Machine-learning estimates, not calculations

trigonal HfTe₂(0001)/trigonal BaZnO₂(101̄0)
functional: ML-predicted r2SCAN+rVV10
remark: this method failed a lab check: work of separation
work of separation (WoS): 0.4 J m-2

bcc Cs(100)/tetragonal Ba₃In₂O₆(001)
functional: ML-predicted r2SCAN+rVV10
remark: this method failed a lab check: work of separation
work of separation (WoS): 0.4 J m-2

cubic LaTe(100)/CsCl-type PrMg(110)
functional: ML-predicted r2SCAN+rVV10
work of separation (WoS): 1 J m-2

Ir(001)/NbN(110) (rock salt type) interface
functional: ML-predicted r2SCAN+rVV10
remark: this method has passed no lab check, and failed one on pairs that react
interfacial cleavage energy: 4.5 J m-2

Os(0001)/Nb-terminated Nb₂AlC(0001) (211 MAX type) interface
functional: ML-predicted r2SCAN+rVV10
remark: this method has passed no lab check, and failed one on pairs that react
interfacial cleavage energy: 6 J m-2

P63/mmc Ti2AlC(0001) on P-3m1 SrMg2As2(10-11)
functional: ML-predicted r2SCAN+rVV10
remark: this method failed a lab check: work of separation
work of separation (WoS): 1.8 J m-2

cubic Ir₃Ge₇(100)/orthorhombic Fe₃C(110)
functional: ML-predicted r2SCAN+rVV10
work of separation (WoS): 2.8 J m-2

body-centered cubic V(110)/orthorhombic LaLuO₃(001)
functional: ML-predicted r2SCAN+rVV10
remark: this method failed a lab check: work of separation
work of separation (WoS): 2.6 J m-2

P63/mmc LiNbO2(0001) on I-42d CuBS2(103)
functional: ML-predicted r2SCAN+rVV10
work of separation (WoS): 0.8 J m-2

cubic Cu₃TaSe₄(110)/tetragonal Rb₂HgO₂(001)
functional: ML-predicted r2SCAN+rVV10
work of separation (WoS): 0.2 J m-2

cubic HfN(100)/chalcopyrite MgGeP₂(001)
functional: ML-predicted r2SCAN+rVV10
remark: this method failed a lab check: work of separation
work of separation (WoS): 1.7 J m-2

Pm-3m ScRh3(110) on I4/mmm Pt2Si(112)
functional: ML-predicted r2SCAN+rVV10
work of separation (WoS): 4.3 J m-2